{"formula": "DyGdO₂Te", "sg": "I4mm, tetragonal", "xc": "ML-r2SCAN+rVV10", "volume [A^3/atom]": 19.3}
{"formula": "ordered HfAl₁.₅Ga₀.₅", "sg": "Pmm2, orthorhombic", "xc": "ML-DFT-r2SCAN", "unscreened Drude plasma energy [eV]": 3.22}
{"formula": "SrMg2O3", "sg": "P-3m1", "case": "interstitial Sr, in the growth that favours it most", "xc": "ML-r2SCAN with HSE06 band edges", "remark": "further charges may be stable", "defect formation energy ΔH_D,q (q = +2, E_F = E_V) [eV]": -0.50}
{"formula": "Sm7Ir3", "sg": "P-6m2", "xc": "ML-DFT-r2SCAN", "(ρλ)_max (worst transport axis) [×10⁻¹⁶ Ω m²]": 36.1}
{"formula": "ordered PtGe₀.₂₅Si₀.₇₅", "sg": "Pm, monoclinic", "xc": "ML-DFT-r2SCAN", "width of the photon-energy range with hyperbolic dispersion [eV]": 0.000}
{"formula": "Sr₂Ca₂MnCu₂As", "sg": "P6₃/mmc, hexagonal", "xc": "ML-DFT-r2SCAN", "absorptive part of the interband relative permittivity at 0.5 eV": 33.7}
{"formula": "La₂PtSn₃", "sg": "C2, monoclinic", "xc": "ML-DFT-r2SCAN", "CIELAB lightness L*": 77.4}
{"formula": "PdZn4", "sg": "P42/m", "xc": "ML-DFT-r2SCAN", "unscreened Drude plasma energy [eV]": 5.97}
{"formula": "Mg₇Zn₁₀As₂Te₁₄", "sg": "Fmm2, orthorhombic", "case": "at T = 300 K", "xc": "ML-DFT-r2SCAN", "phonon frequency below which 90% of the heat is carried [cm^-1]": 66.1}
{"formula": "La₅PSe₄", "sg": "I4/mmm, tetragonal", "xc": "ML-r2SCAN+rVV10", "absorptive part of the interband relative permittivity at 1.5 eV": 1.64}
{"formula": "Mg₃ScZn₂CuPd₂", "sg": "P6̄2m, hexagonal", "xc": "ML-DFT-r2SCAN", "reflectance at the dip [%]": 52.7}
{"formula": "Na₂MnScSe₄", "sg": "P2/m, monoclinic", "xc": "ML-DFT-r2SCAN", "unscreened Drude plasma energy [eV]": 1.57}